Surrogate-model predictions

Calculations on P4/mmm MnAl(001)/Fm-3m PbSe(110) with estimated r2SCAN+rVV10 (remark: this method failed a lab check: work of separation) yield a work of separation of 1.46 J/m².

With estimated r2SCAN+rVV10, we obtain for F-43m BP(110)/R-3m GeSb2Te4(0001) a work of separation of 0.33 J/m².

With estimated r2SCAN+rVV10, we obtain for Fd-3m NdMg2(100)/Fm-3m LaS(100) a work of separation of 1.26 J/m².

With estimated r2SCAN+rVV10, we obtain for C2/m CuAl(001)/P-4m2 InGaAs2(001) [zincblende (100)] (remark: this method failed a lab check: work of separation) a work of separation of 1.77 J/m².

Calculations on the rock salt-structured LiF(001)/V(110) interface with estimated r2SCAN+rVV10 (remark: this method failed a lab check: a work of adhesion's change between two substrates) yield a work of separation of 0.34 J/m².

With estimated r2SCAN+rVV10, we obtain for P-3m1 La2O3(0001)/P2/c GdTaO4(010) a work of separation of 1.53 J/m².

Calculations on I-4 Zr3Te(110)/P-62m TaN(10-10) with estimated r2SCAN+rVV10 yield a work of separation of 4.95 J/m².

Calculations on P63/m Nb3S4(10-10)/Pbam Pb3O4(100) with estimated r2SCAN+rVV10 (remark: this method failed a lab check: work of separation) yield a work of separation of 2.71 J/m².